| Compound | Symmetry | Case | Theory | Work function [eV] |
|---|---|---|---|---|
| Sn4As3Ir9S25 | #38 | (011) surface | ML-r2SCAN+D4 | 5.3 |
| MnNi5 | #10 | (110) surface | ML-r²SCAN | 4.4 |
| La3SiN5 | #140 | (100) surface | ML-r2SCAN+rVV10 | 2.2 |
| Pd2IrPt | #131 | (112) surface | ML-r²SCAN | 5.4 |
| Co2Ir | #139 | (103) surface | ML-r²SCAN | 5.1 |
| TiSn3Ge2Pd4 | C2/m | (010) surface | ML-r²SCAN | 4.5 |
| Mg5InGa2 | #44 | (010) surface | ML-r2SCAN+D4 | 3.8 |
| Ni7Cu | #225 | (331) surface | ML-r²SCAN | 4.6 |
| W3Mg | #86 | (210) surface | ML-r²SCAN | 4.0 |
| Nb5IrSb3 | #193 | (21-30) surface | ML-r²SCAN | 4.2 |
| CrNi9Si2 | #123 | (001) surface | ML-GGA-PBEsol | 4.8 |
| NdSi2Ge2Rh9 | #191 | (10-11) surface | ML-r²SCAN | 4.4 |